ML estimates:

Crystal; Space group; Functional; Remark; Result
CdBi₂O₄; I4₁/a; ML-DFT-r2SCAN; -; electronic dielectric constant 5.2
junction between AgNbO₃ and LaScO₃ on SrHfO₃(001); -; an ML model of a dielectric-dependent hybrid + spin-orbit coupling; this method failed a lab check; hole barrier from AgNbO₃ into LaScO₃ 0.9 eV